Surrogate-model predictions

Within ML-predicted r2SCAN+rVV10, TiS2(0001) (P-3m1) covered by Mo2N(001) (I41/amd) (remark: this method failed a lab check: work of separation) is found to have a work per unit area to separate the interface into two free surfaces of 1.93 J m-2. Fm-3m Co2FeSi(100) on I-4 Zr3Te(110) was studied in ML-predicted r2SCAN+rVV10, where its work per unit area to separate the interface into two free surfaces equals 4.85 J m-2. Al(111) on a SrSnO3(001) substrate was studied in ML-predicted r2SCAN+rVV10 (remark: this method failed a lab check: a work of adhesion's change between two substrates), where its reversible work per unit area to separate the interface into two free surfaces equals 2.23 J m-2. Within ML-predicted r2SCAN+rVV10, Pt2Ge(10-11) (P-62m) covered by ZrSi(001) (Cmcm) is found to have a work per unit area to separate the interface into two free surfaces of 3.82 J m-2. YbIn(111) (Pm-3m) covered by SrMg(111) (Pm-3m) was studied in ML-predicted r2SCAN+rVV10, where its work per unit area to separate the interface into two free surfaces equals 2.01 J m-2. PbTi3O7(001) (P21/m) covered by MgBe2N2(0001) (P-3m1) was studied in ML-predicted r2SCAN+rVV10, where its work per unit area to separate the interface into two free surfaces equals 1.1 J m-2. NiSb(0001) (P63/mmc) covered by V(110) (Im-3m) was studied in ML-predicted r2SCAN+rVV10, where its work per unit area to separate the interface into two free surfaces equals 4.25 J m-2. Within ML-predicted r2SCAN+rVV10, Cr(100) (Im-3m) covered by Pt(100) (Fm-3m) is found to have a work per unit area to separate the interface into two free surfaces of 4.99 J m-2. Within ML-predicted r2SCAN+rVV10, Ta(110) on a SnO2(100) substrate (remark: this method failed a lab check: a work of adhesion's change between two substrates) is found to have a reversible work per unit area to separate the interface into two free surfaces of 4.62 J m-2. TlCl(100) (Pm-3m) covered by YSi2(10-10) (P6/mmm) was studied in ML-predicted r2SCAN+rVV10 (remark: this method failed a lab check: work of separation), where its work per unit area to separate the interface into two free surfaces equals 0.28 J m-2. Within ML-predicted r2SCAN+rVV10, Fdd2 Sr3P4(010) on P4/nmm BaZrN2(001) is found to have a work per unit area to separate the interface into two free surfaces of 0.65 J m-2. Within ML-predicted r2SCAN+rVV10, TmMg(110) (Pm-3m) covered by Mo5Si3(101) (I4/mcm) is found to have a work per unit area to separate the interface into two free surfaces of 3.17 J m-2. Within ML-predicted r2SCAN+rVV10, P63/mmc NiSb(10-11) on Fd-3m CoCr2O4(100) (remark: this method failed a lab check: work of separation) is found to have a work per unit area to separate the interface into two free surfaces of 1.83 J m-2. K2Te(110) (Fm-3m) covered by RuS2(100) (Pa-3) was studied in ML-predicted r2SCAN+rVV10, where its work per unit area to separate the interface into two free surfaces equals 0.58 J m-2. Within ML-predicted r2SCAN+rVV10, Mo(110) on a C49-type TiSi2(111) substrate (remark: this method has passed no lab check, and failed one on pairs that react) is found to have a reversible work per unit area to separate the interface into two free surfaces of 4.24 J m-2. Ti2GaN(0001) (P63/mmc) covered by Mo(111) (Im-3m) was studied in ML-predicted r2SCAN+rVV10, where its work per unit area to separate the interface into two free surfaces equals 4.4 J m-2.